Estimates, from a fitted model

Columns: ML-estimated electrical resistivity ρ [microhm-centimetres]; ML-estimated characteristic Debye temperature [K]; ML-estimated shear modulus [GPa]
orthorhombic AlY$_{2}$Te$_{2}$ (Cmmm) | 78 230 30
TaSb4 | 78 240 46
NdPt3Ge | 91 230 54
ZnAg3 | 3.58 220 27
CeBa$_{2}$Sn$_{2}$ | 250 170 18
Cu$_{2}$Zr$_{4}$O | 154 280 56
Ir$_{3}$Mn | 20.3 380 170
La$_{3}$Ni$_{2}$B$_{1.6}$C$_{0.4}$N$_{2.92}$ | 76 330 60
hexagonal VSrSe$_{3}$ (P6$_{3}$/mmc) | 482 200 18
RbZr2P2 | 74 290 36
Mn4Bi2Te | 858 170 19